Throughout this document, values are a machine-learned model's estimates of what the named functional would produce, not calculations or measurements. Some random noise has been added.

The table lists the ML-estimated HSE06 complex binding energy (sum of the two neutral formation energies minus that of the neutral pair) for the Zn-on-Si substitution as a nearest neighbour of one N atom in place of a host Si atom in Si (Fd-3m) as about 1.76 eV.
We consider the nearest-neighbour pair of one As atom in place of a host O atom and Bi on the O sublattice in θ-Al2O3, for which the ML-estimated HSE06 pair stabilization energy (energy saved by combining two neutral defects into a neutral complex) is 0.50 eV.
Checked the ML-estimated r2SCAN segregation energy (minimum dopant energy over interface sites minus its energy within the semiconductor) for a single Zn atom replacing Si in the interfacial region of CuGa2/Si(111) (remark: an idealized interface) and got -0.65 eV.
At the ML-estimated r2SCAN level, the impurity-modified work of separation for the In(101)/Mo-ended CuAl2-type Mo2B(001) interface after the addition of H at a dose of 3.8e14 cm^-2 (remark: not checked against measurements) is about 2.12 J/m2.
Turning to Sc at a site normally held by Si paired with Ti at an interstitial site at nearest-neighbour distance in silicon, the ML-estimated HSE06 defect-pair binding energy (all species neutral, positive for attraction) amounts to 1.76 eV.
Turning to interstitial Ni and the C_Mo substitutional defect on neighbouring sites in bulk 2H-MoS2, the ML-estimated HSE06 association energy (energy released on pairing, with all species neutral) amounts to 3.0 eV.
For the pair stabilization energy (energy saved by combining two neutral defects into a neutral complex) for Pd on a host lattice site immediately neighbouring one Nb atom in place of a host Ge atom in germanium, the ML-estimated HSE06 value is 1.45 eV.
